Crystal, Space group, Functional, Result
Y₅Bi₄Se, Immm, ML-r2SCAN, E_form -1.3 eV/atom
Y₄AuN₃, P6₃/mmc, ML-r2SCAN, ωp 3.0 eV